Calculated results with some random noise added

crystal, symmetry, system, method, remark, result
litharge-type SnO, -, vacancy on the Sn site next to a missing Sn atom, approximate HSE06, the host may rearrange around v_Sn–v_Sn(-2), neutral binding energy 0.51 eV
La2O3, P-3m1, "migration of interstitial potassium, hexagonal, charge +1", approximate r2SCAN, -, long-range migration barrier (within the (0 0 1) plane) 1.13 eV
B4 ZnO, -, first-neighbour pair formed by substitutional Cl on the O site and Al at a site normally held by Zn, approximate HSE06, -, binding energy (attraction positive) for Al_Zn(+1) + Cl_O(+1) → Al_Zn–Cl_O(+2) -1.57 eV
MgO, Fm-3m, complex of F at an O site and the Mg vacancy, approximate HSE06, -, binding energy when E_F lies at the conduction band's bottom 1.32 eV